Machine-learning estimates, not calculations

* β-Ga2O3, complex of indium in place of one gallium atom and a molybdenum atom occupying a gallium site: ML-estimated HSE06 (remark: shallow levels aren't counted) ε(+3/+2) above the valence band maximum 1.31 eV
* wurtzite GaN, Ge_Ga-O_i complex: ML-estimated HSE06 reaction energy gain for Ge_Ga(+1) + O_i(0) → Ge_Ga–O_i(+1) 0.06 eV
* GeO2 (space group P42/mnm), migration of interstitial manganese, rutile, charge +3: surrogate r2SCAN migration barrier 0.87 eV
* zinc-blende GaAs, Nb occupying one Ga site as a nearest neighbour of the Ga-on-As substitution: ML-estimated HSE06 binding energy for Ga_As(-2) + Nb_Ga(0) → Ga_As–Nb_Ga(-2) 0.63 eV
* m-HfO2, complex of Lu substituting for Hf and a N_O substitution: ML-HSE06 binding energy (positive if they attract) (Fermi level at the conduction band's bottom) -0.42 eV
* bulk 2H-MoS2, Si on Mo's site next to interstitial O: estimated HSE06 (remark: shallow levels aren't counted) position of the 0/-1 level above the VBM 0.47 eV
* LiTaO3, I on the O site paired with a O vacancy [+1], rhombohedral: estimated r2SCAN rate-limiting migration barrier 3.59 eV
* ZnS (space group F-43m), F migration by the interstitial mechanism, zinc-blende, charge -1: ML-predicted r2SCAN activation energy for migration 1.13 eV
* InGaZnO4 (space group P2/m), 1NN complex of Be substituting for In with Sr occupying one Ga site, an ordered alloy: estimated HSE06 (remark: shallow levels aren't counted) CBM-referenced depth of ε(+2/+1) 2.84 eV
* α-Al2O3 (space group R-3c), interstitial F atom adjacent to the Mg_Al substitutional defect: ML-estimated HSE06 binding energy (positive if they attract) (Fermi level at the valence band's top) 0.54 eV
* 4H-SiC, cobalt at a carbon site beside substitutional boron on the carbon sublattice: ML-HSE06 binding energy (positive if they attract) (between neutral defects) 1.57 eV
* silicon, single Ge atom replacing Si and a single Mn interstitial on neighbouring sites: estimated HSE06 binding energy with the Fermi level at mid-gap 0.05 eV
* C (space group Fd-3m), Mg on C's site next to interstitial Cr: estimated HSE06 binding energy (positive if they attract) (Mg_C(0) + Cr_i(+1) → Mg_C–Cr_i(+1)) 5 eV
* 2H-WS2 (space group P63/mmc), C interstitial and Se substituting for S side by side: surrogate HSE06 (remark: shallow levels aren't counted) +2/+1 level, VBM-referenced 0.44 eV
* wurtzite ZnO, As substituting O and migrating via a O vacancy in the +1 charge state: estimated HSE06 kinetic barrier to long-range diffusion 1.95 eV
* wurtzite AlN (space group P63mc), first-neighbour pair formed by interstitial Co and the Li interstitial: ML-estimated HSE06 reaction energy gain for Co_i(+1) + Li_i(+1) → Co_i–Li_i(+2) -0.36 eV
* rock-salt TaC, Ag_C + V_C complex: ML-estimated r2SCAN migration barrier 4.49 eV
* zinc-blende CdTe (space group F-43m), N_Te-V_Cd pair: estimated HSE06 complex binding energy, N_Te(-1) + v_Cd(0) → N_Te–v_Cd(-1) 0.09 eV
* monoclinic ZrO2, Li atom at an interstitial site beside O replacing a Zr atom: ML-estimated HSE06 fixed-charge binding energy for O_Zr(0) + Li_i(+1) → O_Zr–Li_i(+1) 1.02 eV
* rock-salt MgO, Ge on Mg's site next to interstitial Fe: ML-predicted HSE06 (remark: shallow levels aren't counted) distance of the +2/+1 level below the conduction band 2.95 eV
* cubic Sc2O3 (space group Ia-3), first-neighbour pair formed by substitutional Ba on the Sc site and Cl at an interstitial site: estimated HSE06 (remark: shallow levels aren't counted) transition level for +2/+1 relative to the VBM 0.68 eV
* GaSb (space group F-43m), titanium migration by the interstitial mechanism, zinc-blende, charge 0: estimated HSE06 rate-limiting migration barrier 1.17 eV
* β-Si3N4, C on N's site next to Sc on Si's site: ML-estimated HSE06 (remark: shallow levels aren't counted) E(0/-1) − E_VBM 2.03 eV
* wurtzite BeO, Ta on Be's site next to a vacancy of Be: ML-HSE06 (remark: shallow levels aren't counted) +1/0 thermodynamic level (from VBM) 4.3 eV